A fitted model's guesses for known or invented materials (not calculations).

When Bi4Cd4O11 (Pm) is calculated with ML-r2SCAN+U and HSE06, the high-frequency dielectric constant is 5.37.
When aluminogermanate sodalite Al3ClGe3Li4O12 is calculated with ML-DFT (r2SCAN), the hole effective mass is 25.4 m₀.
When the (331) CrRh4Ru4Sc3Ti4 surface (Fm-3m) is calculated with ML-DFT (r2SCAN), the E_surf is 2.45 J/m².
When the (110) FePd2Sn surface (Fm-3m) is calculated with an ML model of the study of adsorption in HSE06+D4 (starting from r2SCAN's structures), the energy of adsorption of hydrogen from D4-corrected HSE06 is -0.59 eV.
We ran ML-r2SCAN+rVV10 with HSE06 band edges on the ScN (100)/LaNbO4 (110) heterointerface, lattice match 2 and found that its VBO (ScN − LaNbO4) is 2.69 eV.
When BeMnS2 (P3m1) is calculated with ML-r2SCAN and HSE06, the static relative permittivity is 7.7.
When the interface of NaTa0.5Sb0.5O3 with LaScO3, strained to AgTaO3 (001) is calculated with an ML model of a dielectric-dependent hybrid+SOC (remark: this method failed a lab check), the VBO (NaTa0.5Sb0.5O3 − LaScO3) is -0.63 eV.
We ran ML-r2SCAN+rVV10 with HSE06 band edges on TiN (001)/SnO2 (110) and found that its electron injection barrier is -0.60 eV.
We ran ML-DFT (r2SCAN) on TaPt3 on top of β-Ga2O3 (100) and found that its interfacial energy is 1.57 J/m².
We ran ML-HSE06+SOC on Al0.0625Ga0.9375As/In0.625Ga0.375As0.125P0.875 on GaAs(110) (remark: this method failed a lab check) and found that its CBO (In0.625Ga0.375As0.125P0.875 − Al0.0625Ga0.9375As) is -0.02 eV.
We ran ML-hybrid DFT (HSE06) on the (221) O6V2Zr surface (Pbcn) (from the bulk band edges) and found that its ionization potential is 7.03 eV.
When Au2Ga on top of β-Ga2O3 (010) is calculated with ML-r2SCAN with HSE06 band edges (remark: this method failed a lab check), the electron injection barrier is 0.75 eV.